Machine-learning estimates, not calculations

Crystal; Symmetry; System; Method; Remark; Result
Si; -; interstitial Br atoms with charge -1, diamond-cubic; ML-predicted HSE06; -; migration barrier 1.14 eV
monoclinic HfO2; P21/c; In_Hf substitution paired with niobium substituting for hafnium; surrogate HSE06; shallow levels aren't counted; energy of the 0/-1 transition above the valence band top 4.02 eV
α-Al2O3; -; As atom occupying an O site next to La at an Al site; ML-estimated HSE06; shallow levels aren't counted; energy of the +4/+3 transition above the valence band top 0.82 eV
3C-SiC; -; N on C's site next to P on C's site; surrogate HSE06; -; binding energy (positive if they attract) (N_C(+1) + P_C(+1) → N_C–P_C(+2)) -0.44 eV
β-Ga2O3; C2/m; P on Ga's site next to Si on Ga's site; ML-HSE06; -; energy gain upon P_Ga(+2) + Si_Ga(+1) → P_Ga–Si_Ga(+3) -0.48 eV
A-type La2O3; -; substitutional Al on the La site paired with C on the O sublattice at nearest-neighbour distance; ML-predicted HSE06; -; binding energy, neutral complex from neutral partners 1 eV
monoclinic ZrO2; -; Fe-on-Zr substitution in the first coordination shell of La at a site normally held by Zr; ML-HSE06; -; defect-pair binding energy for Fe_Zr(0) + La_Zr(-1) → Fe_Zr–La_Zr(-1) 0.58 eV
wurtzite AlN; -; As on the N sublattice and the La-on-Al substitution side by side; surrogate HSE06; -; binding energy of the pair in charge state +2 0.96 eV